# Surrogate-model predictions for possibly hypothetical materials (not simulated directly)

We ran ML-r2SCAN with HSE06 band edges on La on Zr's site in Ra2ZrO4 (I4/mmm) (in the growth that favours it most) (remark: further charges may be stable) and found that its formation energy with Fermi level in mid gap is 0.56 eV.
When Mo5 Ni1 Ta6 (Cmmm) is calculated with ML-r²SCAN, the predicted band gap is 0.00 eV.